Surrogate-model predictions

{"compound": "P213 RhSi (111)/Fm-3m K2Te (111) interface", "method": "estimated r2SCAN+rVV10", "remark": "this method failed a lab check: work of separation", "work per unit area to separate the interface into two free surfaces [J/m²]": 0.84}
{"compound": "Fd-3m TiW(110) [bcc (110)] on Pm-3m VIr3(110)", "method": "estimated r2SCAN+rVV10", "work per unit area to separate the interface into two free surfaces [J/m²]": 5.76}
{"compound": "Sr (001)–BaO-terminated cubic perovskite-type BaSnO3 (001) interface", "method": "estimated r2SCAN+rVV10", "remark": "this method failed a lab check: a work of adhesion's change between two substrates", "reversible work per unit area to separate the interface into two free surfaces [J/m²]": 0.88}
{"compound": "R-3m Sr2NBr(0001) on Fddd Sc2Se3(001)", "method": "estimated r2SCAN+rVV10", "work per unit area to separate the interface into two free surfaces [J/m²]": 0.42}
{"compound": "Fm-3m Pt (111)/Fd-3m YIr2 (100) interface", "method": "estimated r2SCAN+rVV10", "work per unit area to separate the interface into two free surfaces [J/m²]": 4.03}
{"compound": "Fm-3m ScSe(100) on Fm-3m NdSb(100)", "method": "estimated r2SCAN+rVV10", "work per unit area to separate the interface into two free surfaces [J/m²]": 0.81}
{"compound": "Pm-3m HoTl (110)/Pca21 ZrO2 (110) interface", "method": "estimated r2SCAN+rVV10", "remark": "this method failed a lab check: work of separation", "work per unit area to separate the interface into two free surfaces [J/m²]": 2.46}
{"compound": "Fm-3m Cu (100)/R-3c InF3 (11-20) interface", "method": "estimated r2SCAN+rVV10", "remark": "this method failed a lab check: work of separation", "work per unit area to separate the interface into two free surfaces [J/m²]": 1.37}
{"compound": "R-3m PdCoO2 (0001)/Im-3m V (100) interface", "method": "estimated r2SCAN+rVV10", "work per unit area to separate the interface into two free surfaces [J/m²]": 5.52}
{"compound": "Fm-3m Pd(111) on P63/mcm Y5Si3(0001)", "method": "estimated r2SCAN+rVV10", "work per unit area to separate the interface into two free surfaces [J/m²]": 3.81}
{"compound": "V (110)–wolframite-type InTaO4 (−111) interface", "method": "estimated r2SCAN+rVV10", "remark": "this method failed a lab check: a work of adhesion's change between two substrates", "reversible work per unit area to separate the interface into two free surfaces [J/m²]": 3.05}
{"compound": "Fd-3m YIr2 (110)/Pnma GdAlO3 (001) interface", "method": "estimated r2SCAN+rVV10", "remark": "this method failed a lab check: work of separation", "work per unit area to separate the interface into two free surfaces [J/m²]": 1.93}